Values estimated by a neural network for real and hypothetical materials:

ML-r2SCAN+rVV10 with HSE06 band edges run on film of BaO(100) on Ba2SnO4(001) finished: conduction-band edge of the film above that of the substrate = -0.4 eV
ML-r2SCAN+rVV10 shifted to the HSE06 gap run on Zn3USr2Cs3Te10 in P-1 finished: predicted E_onset − Eg = 0.12 eV